These calculated values have been blurred a little, so none is exact

* monoclinic HfO2 [P21/c], N on O's site next to interstitial H: approximate HSE (remark: the host may rearrange around N_O–H_i(+6); N_O–H_i(+6) may not be converged; N_O(+5) may not be converged) complex binding energy (positive if bound) for (N_O–Hᵢ)⁺⁶ formed from N_O⁺⁵ + Hᵢ⁺¹ -0.73 eV
* monoclinic zirconium dioxide [P2₁/c, monoclinic], N_O–Fᵢ: approximate HSE (remark: N_O–F_i(+4) can rearrange into a lower defect; the host may rearrange around N_O–F_i(+4); N_O–F_i can rearrange into a lower defect; the host may rearrange around F_i(0); F_i can rearrange into a lower defect) complex binding energy (positive if bound) for (N_O–Fᵢ)⁺⁴ formed from N_O⁺⁴ + Fᵢ⁰ 1.89 eV
* alpha-aluminum oxide, Ga_Al–Hf_Al: approximate HSE complex binding energy (positive if bound) for neutral defects 0.32 eV